# Surrogate-model predictions (not calculations)

Calculations on AmCsTe₂ (space group R3̄m) with ML-r2SCAN+rVV10 yield a max. plasma freq. of 2.0 eV.
With ML-r²SCAN, we obtain for CoIrSr₄ (space group P4/mmm) a max. plasma freq. of 1.3 eV.
With ML-r²SCAN, we obtain for Ir₂Rb (space group Imma) a max. plasma freq. of 4.9 eV.
Calculations on Rh2PdZn3Ga4 (space group P-4m2) with ML-r²SCAN yield a max. plasma freq. of 6.1 eV.
With ML-r2SCAN+rVV10, we obtain for HfRu2Se6 (space group P63/mcm) a max. plasma freq. of 2.1 eV.
With ML-r²SCAN, we obtain for GaGe₂Ru₃ (space group P2₁2₁2₁) a max. plasma freq. of 3.0 eV.
Calculations on BaMg4Ge3 (space group P4/mmm) with ML-r²SCAN yield a max. plasma freq. of 1.3 eV.
Calculations on Ga₆MgZn (space group R3̄m) with ML-r²SCAN yield a max. plasma freq. of 8.8 eV.
With ML-r²SCAN, we obtain for WRu9Cu2 (space group P4/mmm) a max. plasma freq. of 5.5 eV.
With ML-r²SCAN, we obtain for Au₆BaSb₄ (space group P6̄) a max. plasma freq. of 4.2 eV.
Calculations on AlHfY₃Zr₄ (space group P1) with ML-r²SCAN yield a max. plasma freq. of 2.0 eV.
Calculations on AlCo₄Ge (space group Pmc2₁) with ML-r²SCAN yield a max. plasma freq. of 4.0 eV.
Calculations on GaPtRh₂Sc₄ (space group C2) with ML-r²SCAN yield a max. plasma freq. of 4.1 eV.
With ML-r²SCAN, we obtain for Au₈Ga₇MnPd₁₄Ru₂ (space group Pm) a max. plasma freq. of 4.2 eV.
Calculations on Ni2GeSn (space group Pmm2) with ML-r²SCAN yield a max. plasma freq. of 6.5 eV.
Calculations on Fe₂MgV₆ (space group P3̄m1) with ML-r²SCAN yield a max. plasma freq. of 2.9 eV.